Output of a DFT surrogate for materials that may not exist.

Formula; Symmetry; Theory; Result
monoclinic Ti6Ge4W2O25; P21; ML-r2SCAN+U shifted to the HSE06 gap; predicted onset energy in excess of the band gap Eg 0.163 eV
monoclinic TlH3SeF3; P21; ML-r2SCAN shifted to the HSE06 gap; ideal solar conversion efficiency of a 0.5 micron thick PV cell without phonon-assisted absorption 0.4 %